# A fitted model's guesses (not first-principles results)

[an ML model of an optimally tuned hybrid] monoclinic BNaP2Rb2 in C2/m: predicted band gap = 3.37 eV
[ML-HSE06] tetragonal AgAmBr6CsFr in I4/mmm: predicted band gap = 1.62 eV
[ML-HSE06] hexagonal Ca6O14PoTi3 in P6_3/m: predicted band gap = 3.90 eV
[ML-DD-r2SCANH with spin-orbit coupling] rhombohedral B2GeO6Zn in R-3: predicted band gap = 7.73 eV